Calculated results with some random noise added

Formula	Symmetry	Case	Method	Remark	Complex binding energy (neutral defects, energy released on pairing) [eV]
HfO2	Pca2_1	pair made of magnesium on the hafnium site and scandium on the hafnium site (Mg_Hf–Sc_Hf)	approximate HSE	the host may rearrange around Mg_Hf(0)	0.8